ML estimates for possibly hypothetical materials (not first-principles results)

ML-DFT (r2SCAN) run on Sm4B4O11F2 [C2/c] finished: average electron effective mass = 3.0 mₑ
ML-DFT (r2SCAN) run on Au3AgLa2 [Fmmm] finished: B_0 = 79 GPa
ML-r2SCAN+rVV10 with HSE06 band edges run on Pnnm CuSe2(010) on Pnma Sb2S3(100) (remark: this method failed a lab check) finished: Schottky barrier height for electrons = 0.97 eV
ML-HSE06 on a learned potential's paths run on Mg2BaSe3 [Cmcm], magnesium vacancy migration, ion charge: 2, path: the easiest finished: E_mig = 0.84 eV
ML-r2SCAN+rVV10 run on Sb(0001) on BaO-ended BaTiO3(001) (cubic perovskite structure) (remark: this method failed a lab check) finished: work of interfacial separation per unit area = 0.35 J m-2
ML-r2SCAN+rVV10 run on AlLiLa2Se5 [Cmc2_1] finished: m_h* = 0.95 mₑ
ML-DFT (r2SCAN) run on Dy4BrN2Cl3F2 [P2_1] finished: average electron effective mass = 1.65 mₑ
ML-DFT (r2SCAN) run on lithium metaphosphate [I4_1] finished: electronic dielectric permittivity ε_el (r2SCAN meta-GGA) = 2.31